Machine-learning estimates for materials that may not exist

the Y-Pd-In compound Y$_{2}$PdIn in P2$_{1}$/m was studied in ML-r²SCAN, where its bulk modulus B$_{0}$ equals 71 GPa.
Within ML-r²SCAN, the neutral Sr vacancy ($\mathrm{V_{Sr}}$) in strontium yttrium germanide SrY$_{2}$Ge$_{2}$ in I4/mmm (Sr-rich limit) is found to have a formation energy of 2.29 eV.
the In$_{0.625}$Ga$_{0.375}$As$_{0.9375}$P$_{0.0625}$/GaAs$_{1-x}$Sb$_{x}$ (x = 0.5) heterojunction on a (001) InP substrate was studied in ML-HSE06 + SOC (remark: this method failed a lab check), where its conduction band discontinuity ΔE$_{c}$ (positive if higher in GaAs$_{0.5}$Sb$_{0.5}$) equals 0.51 eV.
Within ML-r²SCAN, the YNi/AlGaSb$_{2}$ (001) metal-semiconductor junction is found to have an energy per unit interface area of -0.75 J m⁻².
The (01-18) surface plane of Rb$_{2}$YSbS$_{4}$ in R-3m (from the bulk band edges) was studied in ML-HSE06, where its ionization potential equals 4.18 eV.
Ta(110) on KTaO3(110) (cubic perovskite structure) was studied in ML-r²SCAN+rVV10 with HSE06 band edges, where its n-SBH equals -0.37 eV.
Within ML-HSE06, the bismuth cadmium selenide Bi$_{2}$CdSe$_{4}$ in R-3m is found to have an estimated band gap E$_{g}$ of 0.97 eV.
monolayer Bi2Se3 on Rh(110) was studied in ML-r²SCAN+rVV10, where its unrelaxed interfacial cleavage energy equals 3.55 J m⁻².
a film of CoAl (110) on In$_{2}$O$_{3}$ (110) (bixbyite type) was studied in ML-r²SCAN+rVV10 with HSE06 band edges, where its n-SBH equals -0.42 eV.
Within ML-r²SCAN+U, LiNi$_{2}$AtO$_{6}$ in C2/c (remark: without LO-TO splitting) is found to have a maximum zone-center phonon frequency (no LO-TO splitting) of 677 1/cm.
Within ML-r²SCAN, the calcium silver hafnium fluoride CaAg$_{2}$HfF$_{8}$ in Pmmm (remark: without LO-TO splitting) is found to have a maximum zone-center phonon frequency (no LO-TO splitting) of 514 1/cm.
Within an ML model of the study of a defect (r²SCAN+rVV10, against HSE06's band edges), Ba on Cs's site in Cs2SnTe3 in P63 (remark: further charges may be stable) is found to have a defect formation energy (DFE) with E$_{F}$ at the center of the band gap, under defect-favoring growth conditions of 0.52 eV.